Surrogate-model predictions

With estimated r²SCAN, we obtain for In_i diffusion in monoclinic hafnium oxide (1+ charge state) a migration barrier of 2.18 eV.

Calculations on the Ga_Al-Zn_Al complex in θ-alumina (space group C2/m, monoclinic) with surrogate HSE yield a binding energy (isolated defects minus complex) for Fermi energy at the conduction band edge of -0.01 eV.

Calculations on the Sn_Ga-Sr_Ga complex in gallium nitride (GaN) with ML-HSE yield a binding energy (isolated defects minus complex) for (Sn_Ga-Sr_Ga)[1+] from Sn_Ga[1+] + Sr_Ga[0] of 0.13 eV.

With ML-predicted HSE, we obtain for the Si_As-Be_i complex in gallium arsenide (GaAs) a binding energy (isolated defects minus complex) for (Si_As-Be_i)[1+] from Si_As[1-] + Be_i[2+] of 0.95 eV.

With surrogate HSE, we obtain for the Sn_Si-N_i complex in low quartz (silica) a binding energy (isolated defects minus complex) for (Sn_Si-N_i)[1-] from Sn_Si[0] + N_i[1-] of 0.67 eV.

With ML-HSE, we obtain for the Si_Al-Na_i complex in aluminum nitride (AlN) a binding energy (isolated defects minus complex) for Fermi energy at the conduction band edge of 1.37 eV.

With ML-estimated HSE, we obtain for the P_C-Be_i complex in diamond (carbon) a binding energy (isolated defects minus complex) for Fermi energy at mid-gap of -0.63 eV.

Calculations on the Lu_Ge-N_O complex in argutite (germanium dioxide) with ML-predicted HSE (remark: shallow levels aren't counted) yield a transition level ε(2+/4+) measured from the VBM of 0.7 eV.

With ML-estimated HSE, we obtain for the Cl_O-Na_Zr complex in monoclinic zirconia (space group P21/c, monoclinic) a binding energy (isolated defects minus complex) for (Cl_O-Na_Zr)[2+] from Cl_O[1+] + Na_Zr[1+] of 1.48 eV.

Calculations on the Br_O-C_i complex in β-gallium oxide with estimated HSE yield a binding energy (isolated defects minus complex) for Fermi energy at mid-gap of -0.93 eV.

Calculations on the C_N-Sn_Si complex in beta-silicon nitride (space group P63/m, hexagonal) with ML-predicted HSE (remark: shallow levels aren't counted) yield a transition level ε(3-/1-) measured from the VBM of 4.9 eV.

Calculations on the Pd_Si-Sc_Si complex in silicon (Si) with ML-estimated HSE yield a binding energy (isolated defects minus complex) for Fermi energy at mid-gap of 0.99 eV.